Estimates for ideal, clean interfaces

formula; functional; remark; work of separation per unit area [J/m²]
TaRu(111) (P4/mmm) grown on LaNi2(111) (Fd-3m); ML-estimated r²SCAN+rVV10; -; 3.29
YNi2(111) (Fd-3m) grown on Cu6Sn5(110) (C2/c); ML-estimated r²SCAN+rVV10; -; 3.03
CoGe(110) (C2/m) grown on ZrSi2(021) (Cmcm); ML-estimated r²SCAN+rVV10; -; 3.64
Pnma Sr2Si(010) on Fddd RuGa2(001); ML-estimated r²SCAN+rVV10; -; 2.06
Fm-3m GdSb(100) on P63mc MgTe(10-10); ML-estimated r²SCAN+rVV10; this method failed a lab check: work of separation; 0.65
CoSn2(100) (I4/mcm) grown on Ni3C(01-12) (R-3c); ML-estimated r²SCAN+rVV10; -; 3.08
Fd-3m SrPd2(110) on P-43m Cu3TaSe4(110); ML-estimated r²SCAN+rVV10; this method failed a lab check: work of separation; 1.77
Ti5Al2C3(0001) (R-3m) grown on BP(111)B (F-43m); ML-estimated r²SCAN+rVV10; this method failed a lab check: work of separation; 3.97
Na(111) (Im-3m) grown on NbN(10-11) (P-6m2); ML-estimated r²SCAN+rVV10; -; 1.19
WB(001) (I4_1/amd) grown on RbAlF4(001) (P4/mbm); ML-estimated r²SCAN+rVV10; this method failed a lab check: work of separation; 0.22
Fm-3m ZrC(100) on P-3m1 PtSe2(0001); ML-estimated r²SCAN+rVV10; -; 0.88
P6422 TaSi2(10-10) on P4/mmm NbIr(101); ML-estimated r²SCAN+rVV10; -; 4.16
NbN(100) (Fm-3m) grown on Pd3Sn(100) (Pm-3m); ML-estimated r²SCAN+rVV10; -; 2.58
NiSi2(111) (Fm-3m) grown on NaTmS2(0001) (R-3m); ML-estimated r²SCAN+rVV10; this method failed a lab check: work of separation; 0.67
InS(100) (Pnnm) grown on ScF3(110) (Pm-3m); ML-estimated r²SCAN+rVV10; -; 0.44
SnO2(110) (P4_2/mnm) grown on Ba5Sb4(100) (Cmce); ML-estimated r²SCAN+rVV10; -; 1.83